Surrogate-model predictions

Task: estimate the estimated r2SCAN+rVV10 result for Pbcm TlF(001) on C2/c ZnSiO3(100).
Answer: interfacial work of separation 0.9 J m⁻²

Task: estimate the estimated r2SCAN+rVV10 result for orthorhombic LaAsTe(001) on trigonal CaZn$_2$As$_2$(10$\bar{1}$1).
Answer: interfacial work of separation 0.8 J m⁻²

Task: estimate the estimated r2SCAN+rVV10 result for Fm-3m Cu(100) on P63/mmc Tl(10-11).
Answer: interfacial work of separation 1.8 J m⁻²

Task: estimate the estimated r2SCAN+rVV10 result for orthorhombic Ca$_3$SiO(001) on tetragonal ZnF$_2$(110).
Answer: interfacial work of separation 1.7 J m⁻²

Task: estimate the estimated r2SCAN+rVV10 result for ζ-Fe2N-type W$_2$C(101) on hexagonal MoP(10$\bar{1}$1).
Answer: interfacial work of separation 4.1 J m⁻²

Q: What does estimated r2SCAN+rVV10 give for Zn(0001) on HfSi(210) (FeB structure) (remark: this method has passed no lab check, and failed one on pairs that react)?
A: The interfacial work of separation is 1.9 J m⁻².

Task: estimate the estimated r2SCAN+rVV10 result for cubic ZnTe(100) on matlockite-type BaHCl(101).
Answer: interfacial work of separation 0.6 J m⁻²

Task: estimate the estimated r2SCAN+rVV10 result for orthorhombic YGe(001) on orthorhombic MgGeN$_2$(100) (remark: this method failed a lab check: work of separation).
Answer: interfacial work of separation 2.4 J m⁻²

Task: estimate the estimated r2SCAN+rVV10 result for WC-type ZrTe(10$\bar{1}$0) on hexagonal MgTe(11$\bar{2}$0) (remark: this method failed a lab check: work of separation).
Answer: interfacial work of separation 0.2 J m⁻²

Task: estimate the estimated r2SCAN+rVV10 result for tetragonal InBi(001) on rhombohedral NaHF$_2$(01$\bar{1}$2) (remark: this method failed a lab check: work of separation).
Answer: interfacial work of separation 0.2 J m⁻²

Q: What does estimated r2SCAN+rVV10 give for hexagonal Hf(0001) on cubic PbS(100) (remark: this method failed a lab check: work of separation)?
A: The interfacial work of separation is 3 J m⁻².

Task: estimate the estimated r2SCAN+rVV10 result for B2 TbZn(100) on CsCl-type TbMg(110).
Answer: interfacial work of separation 1.7 J m⁻²